Estimates for ideal, clean interfaces

tetragonal Ta2B(101)/hexagonal C(0001) interface by ML-predicted r²SCAN+rVV10 => W_sep 1.29 J/m^2
cubic SrHg(110)/orthorhombic InVO4(010) interface by ML-predicted r²SCAN+rVV10 (remark: this method failed a lab check: work of separation) => W_sep 2.19 J/m^2
tetragonal BaWO4(101)/rhombohedral Al4C3(0001) interface by ML-predicted r²SCAN+rVV10 => W_sep 0.59 J/m^2
hexagonal TiB2(10-11)/orthorhombic SnS(100) interface by ML-predicted r²SCAN+rVV10 (remark: this method failed a lab check: work of separation) => W_sep 1.33 J/m^2
cubic TiRu(111)/tetragonal Pt3Ge(101) interface by ML-predicted r²SCAN+rVV10 => W_sep 4.58 J/m^2
tetragonal Y2BiO2(001)/cubic NaCl(100) interface by ML-predicted r²SCAN+rVV10 (remark: this method failed a lab check: work of separation) => W_sep 0.63 J/m^2
B2 TiRe(100)/rhombohedral Ti8C5(0001) interface by ML-predicted r²SCAN+rVV10 => W_sep 5.75 J/m^2
hexagonal Nb3S4(10-10)/tetragonal Ta4N5(001) interface by ML-predicted r²SCAN+rVV10 => W_sep 2.06 J/m^2
Ga-ended 211 MAX-type Ti2GaC(0001)/La(111) interface by ML-predicted r²SCAN+rVV10 (remark: this method has passed no lab check, and failed one on pairs that react) => W_sep 2.72 J/m^2
cubic YZn(100)/cubic LaSn3(100) interface by ML-predicted r²SCAN+rVV10 => W_sep 2.56 J/m^2
cubic AlP(110)/orthorhombic FeP2(101) interface by ML-predicted r²SCAN+rVV10 => W_sep 1.76 J/m^2
α-Th(110)/monoclinic Ta2Se3(10-1) interface by ML-predicted r²SCAN+rVV10 => W_sep 1.79 J/m^2
cubic LiZn(100)/hexagonal V2AlC(10-10) interface by ML-predicted r²SCAN+rVV10 => W_sep 1.9 J/m^2
Sr-ended orthorhombic perovskite-type SrHfO3(010)/Ni(111) interface by ML-predicted r²SCAN+rVV10 (remark: this method failed a lab check: a work of adhesion's change between two substrates) => W_sep 1.33 J/m^2
P63/mmc V2AlC(10-10) on P63/mmc Hf(10-10) by ML-predicted r²SCAN+rVV10 => W_sep 3.33 J/m^2
Pmmn Cu3Sn(100) on Cmcm Al2TiO5(010) by ML-predicted r²SCAN+rVV10 (remark: this method failed a lab check: work of separation) => W_sep 0.64 J/m^2
monoclinic MoO2(100)/1T-PdTe2(0001) interface by ML-predicted r²SCAN+rVV10 => W_sep 0.64 J/m^2
palmierite-type Ba3P2O8(0001)/trigonal MgI2(0001) interface by ML-predicted r²SCAN+rVV10 => W_sep 0.22 J/m^2
P63/mmc Re(0001) on Pm-3m LaMg(100) by ML-predicted r²SCAN+rVV10 => W_sep 2.9 J/m^2
cubic SrTl(111)/monoclinic MoO2(100) interface by ML-predicted r²SCAN+rVV10 => W_sep 1.55 J/m^2
cubic V3Si(110)/A15 Nb3Te(110) interface by ML-predicted r²SCAN+rVV10 => W_sep 4.95 J/m^2
Fm-3m Cu(111) on P63/mmc SrCuAs(11-20) by ML-predicted r²SCAN+rVV10 (remark: this method failed a lab check: work of separation) => W_sep 1.89 J/m^2
cubic Mo3Si(100)/orthorhombic Si2CN4(100) interface by ML-predicted r²SCAN+rVV10 (remark: this method failed a lab check: work of separation) => W_sep 2.07 J/m^2
rock salt-type TiN(110)/Pb(001) interface by ML-predicted r²SCAN+rVV10 (remark: this method has passed no lab check, and failed one on pairs that react) => W_sep 1.32 J/m^2